Estimates for ideal, clean interfaces

[surrogate r2SCAN+rVV10] R-3m Bi(01-12) on P63/mmc InSe(0001) (remark: this method failed a lab check: work of separation): ideal work of separation (W_sep) = 0.24 J/m²
[surrogate r2SCAN+rVV10] trigonal PtSe₂(0001) on top of hexagonal GaS(0001) (remark: this method failed a lab check: work of separation): ideal work of separation (W_sep) = 0.33 J/m²
[surrogate r2SCAN+rVV10] tetragonal NbTe₄(111) on top of rhombohedral NaBiO₃(0001) (remark: this method failed a lab check: work of separation): ideal work of separation (W_sep) = 0.31 J/m²
[surrogate r2SCAN+rVV10] Pm-3m Cu3Au(111) on Cmcm NbB(001): ideal work of separation (W_sep) = 3.51 J/m²
[surrogate r2SCAN+rVV10] perovskite Ti₃AlC(100) on top of tetragonal Ba₃TiS₅(001) (remark: this method failed a lab check: work of separation): ideal work of separation (W_sep) = 1.39 J/m²
[surrogate r2SCAN+rVV10] cubic HoTl(110) on top of orthorhombic W₂C(010): ideal work of separation (W_sep) = 3.66 J/m²
[surrogate r2SCAN+rVV10] bcc Mo(110) on top of β-TeO₃(0001) (remark: this method failed a lab check: work of separation): ideal work of separation (W_sep) = 5.9 J/m²
[surrogate r2SCAN+rVV10] Pm-3m Sc3InN(100) on P4/nmm LaOBr(001) (remark: this method failed a lab check: work of separation): ideal work of separation (W_sep) = 0.48 J/m²
[surrogate r2SCAN+rVV10] Pm-3m SrMg(100) on Pnma LaYO3(100) (remark: this method failed a lab check: work of separation): ideal work of separation (W_sep) = 1.11 J/m²
[surrogate r2SCAN+rVV10] D03 Fe₃Si(100) on top of trigonal MgBr₂(0001) (remark: this method failed a lab check: work of separation): ideal work of separation (W_sep) = 0.22 J/m²
[surrogate r2SCAN+rVV10] tetragonal Sn(110) on top of orthorhombic KO(111) (remark: this method failed a lab check: work of separation): ideal work of separation (W_sep) = 0.41 J/m²
[surrogate r2SCAN+rVV10] hexagonal WC(101̄0) on top of tetragonal Sn(101): ideal work of separation (W_sep) = 2.11 J/m²